Estimates, from a fitted model

Columns: ML-estimated fundamental gap [eV]; ML-estimated Debye temperature [K]; ML-estimated highest zone-center phonon frequency [cm⁻¹]
Cd0.4Ba0.6SiAs2: 1.40 250 425
K2NaRe3As8: 0.78 200 327
Si0.51Pb0.49S: 1.78 180 569
Sr1.98Ca0.02CoAs2O8: 3.21 380 911
Al0.92In0.08Sb: 1.62 280 334
Cu7Te3.25Se0.75: 0.98 210 217
RbHg0.5Cd0.5SbSe3: 1.68 140 237
MnRe0.75Cl0.25O4: 2.00 300 994
BaCa1.94Eu0.06As2: 1.57 240 214
Na0.5Ge0.4Si0.6Pb1.75S4: 2.18 200 589
ordered GaAs0.8Sb0.2: 0.96 320 264
PdY2F10: 3.16 340 643
Ni0.9Pt0.1Se2: 0.29 290 259
K2LaP1.92As0.08S7: 3.05 220 581
CuLiAsO4: 3.03 450 920
Ta2Na16ON8: 1.98 390 696
CrSeCl (Pmmn, no. 59): 1.46 240 329
SnCaS2: 1.58 280 275
MgSiAg2S4: 3.27 260 528
Ta4H2O11: 4.03 410 1905
Cs3Sb2Br1.52I7.48: 2.03 110 174
Zn2NCl0.04Br0.96: 3.21 290 602
Sr2CaIn2O6: 3.78 370 668
Rb3SiO3: 4.72 250 851